## Mg2Ga3Co2Ir5 in P4mm
ML-DFT-r2SCAN results
K_0: 198 GPa

## Bi in R-3m, dilute Ba solute
ML-r²SCAN+rVV10 results
solution energy E_sol (elemental solute reference): -1.31 eV

## SiC in R3m, B(C) defect, in the growth that favours it most
ML-r²SCAN with HSE06 band edges results
remark: further charges may be stable
defect formation energy E^f for a mid-gap Fermi level: 1.56 eV

## Hg2TeS4 in I4/m, temperature: 300
ML-r²SCAN+rVV10 results
κ_L (avg., isotopically pure, 300 K, r2SCAN-BTE): 0.97 W/(m·K)

## non-crystalline S0.43Te0.32Ge0.18Ag0.07
ML-r²SCAN with HSE06's shift results
remark: a learned potential made the glass; this method failed a lab check
estimated Tauc-plot optical bandgap: 0.85 eV

## MgIn2Ga in Pm-3m
ML-DFT-r2SCAN results
estimated band gap E_g: 0.00 eV

## SrMo4O8(PO4)2 in I-42m
ML-r²SCAN+U results
static relative permittivity: 9.1

## Sr0.5Pb0.5Zr0.5Hf0.5O3/SrSnO3 interface, strained to KNbO3 (001)
an ML model of a dielectric-dependent hybrid + spin-orbit coupling results
remark: this method failed a lab check
CBO (SrSnO3 relative to Sr0.5Pb0.5Zr0.5Hf0.5O3): -1.02 eV

## Sc2Zn3Sn3 in Pmmm
ML-DFT-r2SCAN results
K_0: 75 GPa

## polar orthorhombic hafnia-structured ZrO2(100) with an Al(111) overlayer
ML-r²SCAN+rVV10 with HSE06 band edges results
barrier height Φ_Bn: 1.12 eV

## CsRbSn2P2 in P3m1
ML-DFT-r2SCAN results
high-frequency dielectric constant: 8.2

## interface between Ir3Al and a-SiO2
ML-DFT-r2SCAN results
remark: a learned potential made the glass; this method failed a lab check
effective metal work function: 4.62 eV